ErSc2FeO6 (space group P1) | ML-r²SCAN+U | minimal lattice thermal conductivity (k_min) 1.6 W/m-K
sodium borofluoride (space group P4/mcc) | ML-r²SCAN | minimal lattice thermal conductivity (k_min) 1.1 W/m-K
CuRuTa (space group Imm2) | ML-r²SCAN (remark: probably metallic, and in good metals electrons carry most of the heat) | minimal lattice thermal conductivity (k_min) 0.9 W/m-K
MoNbPd2Te8 (space group Imm2) | ML-r²SCAN+rVV10 (remark: probably metallic, and in good metals electrons carry most of the heat) | minimal lattice thermal conductivity (k_min) 0.40 W/m-K
Ba24LaBi7O44 (space group P1) | ML-r²SCAN | minimal lattice thermal conductivity (k_min) 0.67 W/m-K
ZrNbCS (space group P6_3mc) | ML-r²SCAN (remark: probably metallic, and in good metals electrons carry most of the heat) | minimal lattice thermal conductivity (k_min) 1.5 W/m-K
CoLaSi3 (space group I4mm) | ML-r²SCAN (remark: probably metallic, and in good metals electrons carry most of the heat) | minimal lattice thermal conductivity (k_min) 1.2 W/m-K
In2PdLa6 (space group P-62m) | ML-r²SCAN (remark: probably metallic, and in good metals electrons carry most of the heat) | minimal lattice thermal conductivity (k_min) 0.34 W/m-K
In3AgAu2 (space group P4/mmm) | ML-r²SCAN (remark: probably metallic, and in good metals electrons carry most of the heat) | minimal lattice thermal conductivity (k_min) 0.36 W/m-K
MgScSrBa (space group P4mm) | ML-r²SCAN (remark: probably metallic, and in good metals electrons carry most of the heat) | minimal lattice thermal conductivity (k_min) 0.34 W/m-K
Sc4PTe2Se (space group P2/m) | ML-r²SCAN+rVV10 (remark: probably metallic, and in good metals electrons carry most of the heat) | minimal lattice thermal conductivity (k_min) 0.83 W/m-K
Pt12Zn8Al7Ta9Mg2Y6 (space group P-4m2) | ML-r²SCAN | minimal lattice thermal conductivity (k_min) 0.76 W/m-K
SrAgAsO4 (space group Imma) | ML-r²SCAN | minimal lattice thermal conductivity (k_min) 0.81 W/m-K
EuNa2BaBr6F6 (space group I4mm) | ML-r²SCAN (remark: probably metallic, and in good metals electrons carry most of the heat) | minimal lattice thermal conductivity (k_min) 0.44 W/m-K
Zn6AgNb (space group P4/mmm) | ML-r²SCAN (remark: probably metallic, and in good metals electrons carry most of the heat) | minimal lattice thermal conductivity (k_min) 0.9 W/m-K
CsLa3GeTe7 (space group P3m1) | ML-r²SCAN+rVV10 | minimal lattice thermal conductivity (k_min) 0.28 W/m-K